Estimated by a model fitted to DFT

Crystal & Functional & Remark & Work of separation per unit area [J/m2] \\
\hline
cubic ScB$_{12}$(100)/polar orthorhombic ZrO$_2$(100) stack & ML-r2SCAN+rVV10 & this method failed a lab check: work of separation & 2.4 \\
monoclinic TaSb$_2$(001)/cubic NiMnSb(111) stack & ML-r2SCAN+rVV10 & - & 2.8 \\